Surrogate-model predictions

- R-3m Sb(0001) on P-6m2 NbN(10-11): ML-estimated r²SCAN+rVV10 work of separation 2.3 J/m²
- Ba<sub>2</sub>PdF<sub>6</sub> (100)/cubic CdS (100): ML-estimated r²SCAN+rVV10 work of separation 0.7 J/m²
- Pt (100)/Nb (110): ML-estimated r²SCAN+rVV10 work of separation 6.4 J/m²
- Ni (100)/Bi<sub>2</sub>Al<sub>4</sub>O<sub>9</sub> (001): ML-estimated r²SCAN+rVV10 (remark: this method failed a lab check: work of separation) work of separation 1.1 J/m²
- MnF<sub>2</sub> (100)/CdAs<sub>2</sub>O<sub>6</sub> (10-10): ML-estimated r²SCAN+rVV10 work of separation 0.8 J/m²
- Ca<sub>4</sub>P<sub>2</sub>O (001)/CaSc<sub>2</sub>O<sub>4</sub> (001): ML-estimated r²SCAN+rVV10 work of separation 1 J/m²
- Zn (0001)/YGe<sub>3</sub> (001): ML-estimated r²SCAN+rVV10 work of separation 1.3 J/m²
- Pm-3m HoRh(111) on R-3m RbHoSe2(10-14): ML-estimated r²SCAN+rVV10 (remark: this method failed a lab check: work of separation) work of separation 1.3 J/m²